{"formula": "melt-quenched amorphous TiO2-Ta2O5-Lu2O3 (molar ratio 73.4:21.5:5.1)", "xc": "ML-r²SCAN+rVV10", "remark": "a learned potential made the glass", "modulus of elasticity [GPa]": 107}
{"formula": "melt-quenched amorphous In2O3-ZrO2-SnO2 (molar ratio 42.9:30:27.1)", "xc": "ML-r²SCAN+rVV10", "remark": "a learned potential made the glass", "modulus of elasticity [GPa]": 116}
{"formula": "melt-quenched amorphous Sr0.87La0.13O0.16N0.6", "xc": "ML-r²SCAN+rVV10", "remark": "a learned potential made the glass", "modulus of elasticity [GPa]": 37.1}
{"formula": "melt-quenched amorphous SiO2-Al2O3-CaO (molar ratio 57:26.6:16.5)", "xc": "ML-r²SCAN+rVV10", "remark": "a learned potential made the glass", "modulus of elasticity [GPa]": 85}
{"formula": "melt-quenched amorphous C27Si73 (ρ = 2.153 g/cm³)", "xc": "ML-r²SCAN+rVV10", "remark": "a learned potential made the glass", "modulus of elasticity [GPa]": 115}
{"formula": "amorphous Sb42Lu17S41", "xc": "ML-r²SCAN+rVV10", "remark": "a learned potential made the glass", "modulus of elasticity [GPa]": 35.7}
{"formula": "melt-quenched amorphous Te49Ge27Sb24", "xc": "ML-r²SCAN+rVV10", "remark": "a learned potential made the glass", "modulus of elasticity [GPa]": 25.4}
{"formula": "melt-quenched amorphous B0.57H0.43 (ρ = 1.476 g/cm³)", "xc": "ML-r²SCAN+rVV10", "remark": "a learned potential made the glass", "modulus of elasticity [GPa]": 75}